Output of a DFT surrogate for known or invented materials (not first-principles results):

AlAs/Al0.1875Ga0.8125P heterostructure, pseudomorphic on In0.125Al0.875As(001) by ML-HSE06 with spin–orbit coupling (remark: this method failed a lab check) => electron barrier from the first layer into the second -0.17 eV
Al0.5625Ga0.4375Sb/InAs0.875P0.125 heterostructure, pseudomorphic on CdSe0.6875Te0.3125(110) by ML-HSE06 with spin–orbit coupling (remark: this method failed a lab check) => electron barrier from the first layer into the second -1.38 eV